Note: every value here is a machine-learned estimate of the named method's result; none was calculated or measured. Some random noise has been added.

In ML-DFT (r2SCAN), the dopant segregation energy (positive if the dopant prefers the semiconductor interior to every interface site) associated with an extra tungsten atom between lattice sites located at the Ge(111)/ScGe (CrB type) boundary (remark: an idealized interface) is -2.3 eV.
The interfacial dopant segregation energy that ML-DFT (r2SCAN) assigns to a single nitrogen atom replacing Si at the plane of contact between Al2Mg2O5 and Si(001) (remark: an idealized interface; a learned potential made the glass) is -1.3 eV.
With ML-DFT (r2SCAN), the bulk-to-interface transfer energy (dopant energy at the best interface site minus that in the semiconductor) for an interface between HfRh3 and Si(110) containing one oxygen atom in an interstitial position (remark: an idealized interface) is -1.66 eV.
[ML-DFT (r2SCAN)] The segregation energy for one palladium atom in an interstitial position sitting between the Re film and the Si(001) surface (remark: an idealized interface) is about -1.68 eV.
